Estimates from a network trained on simulations for known or invented materials (not simulated directly).

formula & symmetry & functional & 700–1350 nm absorption cross section per volume of a sphere in water in the small-particle limit [μm²/μm³] \\
\hline
Mo$_{4}$PdAuN$_{2}$ & P2/m & ML-r2SCAN & 3.47 \\
HfRh$_{4}$Zn$_{3}$ & R$\bar{3}$m & ML-r2SCAN & 6.11 \\
Sc$_{5}$Cu$_{6}$Al & R$\bar{3}$ & ML-r2SCAN & 6.97 \\
Ti$_{5}$Ta$_{5}$Zr$_{2}$ & C2/m & ML-r2SCAN & 4.35 \\
Sc$_{2}$Mg$_{2}$Ni$_{15}$ & R$\bar{3}$m & ML-r2SCAN & 4.13 \\
Zn$_{2}$Ga$_{6}$Sn & C2/m & ML-r2SCAN & 1.36 \\
Mg$_{2}$GaCu$_{2}$Ag$_{2}$ & C2 & ML-r2SCAN & 3.34 \\
La$_{3}$Ni$_{4}$Y$_{2}$ & C2/m & ML-r2SCAN & 5.30 \\
LaNi2Ga9 & P6/mmm & ML-r2SCAN & 2.83 \\
ZnRe & Pm$\bar{3}$m & ML-r2SCAN & 4.62 \\
Sr$_{4}$InPo$_{2}$W$_{2}$N$_{9}$O$_{6}$ & P4/mmm & ML-r2SCAN & 6.61 \\
Ba2Pt3Si5 & Ibam & ML-r2SCAN & 6.49 \\
Ni$_{5}$GaAl$_{2}$ & Cmmm & ML-r2SCAN & 4.06 \\
Mn$_{2}$GaFe$_{3}$Pd$_{3}$Ru & P$\bar{6}$c2 & ML-r2SCAN & 4.56 \\
Sc$_{2}$Ag$_{3}$Th$_{4}$ & P2$_{1}$/c & ML-r2SCAN & 3.52 \\
Li$_{2}$PdIn & F$\bar{4}$3m & ML-r2SCAN & 1.56 \\
Sr$_{2}$IrGa$_{3}$ & P6$_{3}$/mmc & ML-r2SCAN & 6.36 \\
La$_{4}$PtSe$_{3}$ & P2$_{1}$/c & ML-r2SCAN+rVV10 & 15.4 \\
PtAuGe & C2/m & ML-r2SCAN & 4.11 \\
Ti$_{3}$RhCu$_{2}$Ga$_{3}$ & P$\bar{6}$2m & ML-r2SCAN & 4.45 \\
Er2Hg3Ga & P3m1 & ML-r2SCAN & 4.06 \\
Sr$_{3}$Sn$_{4}$O$_{12}$ & Im$\bar{3}$m & ML-r2SCAN & 8.9 \\
Y2Ti3Ge4 & P21/c & ML-r2SCAN & 5.79 \\
Ru2B3C & Pmm2 & ML-r2SCAN & 5.85 \\
MnRe$_{3}$ & I4/mmm & ML-r2SCAN & 3.29 \\
CaAuMg$_{4}$ & C2/m & ML-r2SCAN & 3.24 \\
Y$_{3}$Cu$_{2}$Al$_{9}$ & Immm & ML-r2SCAN & 4.16 \\
La3SnAl2 & P-3m1 & ML-r2SCAN & 3.78 \\
Ca$_{2}$PtZn$_{3}$Ge$_{4}$ & P$\bar{4}$m2 & ML-r2SCAN & 5.83 \\
NiCoIrGa & F$\bar{4}$3m & ML-r2SCAN & 5.05 \\
Sc$_{2}$Ru$_{3}$As$_{3}$ & Pmmm & ML-r2SCAN & 4.82 \\
Ba$_{2}$Pd$_{2}$Zn$_{3}$ & C2/m & ML-r2SCAN & 6.12 \\